Neural-network predictions (not simulated directly).

With ML-r2SCAN+rVV10 with HSE06 band edges, we obtain for a PbFCl-type BaHCl(001)/tetragonal CuInSe₂(103) heterostructure a valence offset (film less substrate) of -1.26 eV.

With ML-r2SCAN, we obtain for ordered Hf₀.₇₅Ti₀.₂₅Zn₂ (space group P3m1, trigonal) a formation energy of -0.29 eV/atom.

With ML-r2SCAN with hybrid band edges, we obtain for the a-Zn₀.₆Ti₀.₄O₁.₄/1L MoS₂ interface (remark: a learned potential made the glass; this method failed a lab check) an electron barrier of 1.55 eV.

Calculations on the CoGa/Ge(001) contact with ML-r2SCAN yield an interface energy of 0.86 J/m².

Calculations on BaCdSn intermetallic (space group P6₃mc, hexagonal) with ML-r2SCAN+rVV10 yield an estimated band gap of 0.00 eV.

With ML-PBEsol, we obtain for Ho3Ta10Mn2In6 (space group P63/mcm) a phonon-limited resistivity at 300 K of 135 μΩ cm.

With ML-r2SCAN+rVV10, quasi-harmonic to first order, we obtain for the strontium zirconium arsenide SrZrAs₂ (space group P6₃/mmc, hexagonal) a mean linear thermal expansion at 300 K by r2SCAN of 11.3 10⁻⁶/K.

Calculations on amorphous Zn41S27Hf19Ag13 oxide with ML-r2SCAN+rVV10 (remark: a learned potential made the glass) yield a density of 5.76 g/cm³.

With ML-r2SCAN, we obtain for the (13-2) surface of Mg2Zn2As3 (space group C2/m) (from the bulk band edges) an ionization energy of 4.32 eV.

Calculations on monolayer BiOI on Os(10-10) with ML-r2SCAN+rVV10 with HSE06 band edges (remark: this method failed a lab check) yield an electron barrier of -0.44 eV.

Calculations on Zn₃TeSe₂(116) (space group I-4m2, tetragonal) with ML-r2SCAN+rVV10 yield a surface energy of 0.53 J/m2.

With ML-r2SCAN+rVV10, we obtain for a-(ZnO)₀.₅₂₇(Ta₂O₅)₀.₁₉₈(HfO₂)₀.₂₇₅ (remark: a learned potential made the glass) a formation energy of -2.75 eV/atom.

Calculations on the (101) surface of Lu4Nb6In2N5 (space group C2/m) with ML-PBEsol yield a work function of 3.67 eV.

With ML-r2SCAN+rVV10, we obtain for a-Si₁₂C₆₈O₉H₁₁ (ρ = 2.649 g/cm³) (remark: a learned potential made the glass) a Young's modulus of 277 GPa.

Calculations on HfSi₂P₄(01-15) (space group R3m, rhombohedral) (from the bulk band edges) with ML-r2SCAN yield an ionization energy of 5.26 eV.

Calculations on interstitial Cl (Clᵢ) in B3 MgS (in the growth that favours it most) with ML-r2SCAN with HSE06 band edges (remark: further charges may be stable) yield a formation energy with Fermi level in mid gap of 2.20 eV.

With ML-r2SCAN+U+rVV10, we obtain for NiSbO3 (space group P1) a bulk modulus of 146 GPa.

Calculations on the calcium niobium oxide Ca₄Nb₂O₉ (space group P-3c1, trigonal) with ML-r2SCAN yield an estimated band gap of 4.49 eV.

Calculations on non-crystalline La0.68Lu0.32O1.23N0.18 with ML-r2SCAN with HSE06's shift (remark: a learned potential made the glass; this method failed a lab check) yield an estimated Tauc gap of 3.32 eV.

With ML-r2SCAN, we obtain for the (001) surface of Tl2Pt3N6 (space group Cmcm) a surface energy of 0.28 J/m2.

With ML-r2SCAN+rVV10, we obtain for a-Hf₀.₅₂In₀.₄₈O₀.₉₇₄N₀.₅₂₄ (remark: a learned potential made the glass) a formation energy of -2.23 eV/atom.

Calculations on the YPb₃/GaSb(001) contact with ML-r2SCAN with HSE06 band edges (remark: this method failed a lab check) yield an electron barrier of 0.09 eV.

With ML-r2SCAN, we obtain for ZrFr₂Ge₃O₉ (space group P6₃/m, hexagonal) (remark: without LO-TO splitting) a highest zone-center phonon frequency of 931 cm-1.

With ML-r2SCAN+rVV10 with HSE06 band edges, we obtain for orthorhombic As₂O₅(100) with a tetragonal Ta₄N₅(001) overlayer (remark: this method failed a lab check) an electron barrier of 0.18 eV.